Machine-learning estimates, not calculations

* rhombohedral SrCN$_2$(01$\bar{1}$2)/tetragonal ZnSnP$_2$(100) interface: ML-r2SCAN+rVV10 work of separation 0.32 J/m²
* α-Al(100)/orthorhombic GeF$_2$(101) interface: ML-r2SCAN+rVV10 (remark: this method failed a lab check: work of separation) work of separation 0.66 J/m²
* cubic NbO(100)/cubic AlSb(100) interface: ML-r2SCAN+rVV10 (remark: this method failed a lab check: work of separation) work of separation 2.63 J/m²
* tetragonal V$_3$B$_2$(100)/monoclinic LuNbO$_4$(110) interface: ML-r2SCAN+rVV10 (remark: this method failed a lab check: work of separation) work of separation 2.01 J/m²